Ca3Ge2PO7F [#2]; ML-r2SCAN+rVV10; estimated band gap 3.9 eV
Sr6Cd3B6S10 [#2]; ML-r2SCAN+rVV10; estimated band gap 1.4 eV
Pr2AgGa3 [#69]; ML-r2SCAN (remark: 4f levels left out); estimated band gap 0.0 eV
Er7Mg9Zn14CrPt9 [#47]; ML-r2SCAN (remark: 4f levels left out); estimated band gap 0.0 eV
Ag2Zn(SeO4)2·4H2O [#14]; ML-r2SCAN; estimated band gap 2.3 eV
CsNaLaCl5 [#15]; ML-r2SCAN+rVV10; estimated band gap 5.2 eV
PCrHfS4 [Imma]; ML-r2SCAN; estimated band gap 0.1 eV
NaCl-type ZnPo; ML-r2SCAN; estimated band gap 0.0 eV